crystal, symmetry, system, theory, γ_surf [J/m²]
Pd7 Si2 Sr3, "R-3m, No. 166", (0001)-oriented surface, ML-r²SCAN, 0.9